Surrogate-model predictions

* film of YIr₂ (111) (Fd-3m) on HfB₂ (0001) (P6/mmm): estimated r2SCAN+rVV10 work of separation 5.31 J/m²
* film of Ta₂N (0001) (P-31m) on TaSb₂ (001) (C2/m): estimated r2SCAN+rVV10 work of separation 4.37 J/m²
* film of CoAl (100) (Pm-3m) on Al (111) (Fm-3m): estimated r2SCAN+rVV10 work of separation 5.73 J/m²
* film of YZn (100) (Pm-3m) on Gd₂BiO₂ (101) (I4/mmm): estimated r2SCAN+rVV10 work of separation 2.37 J/m²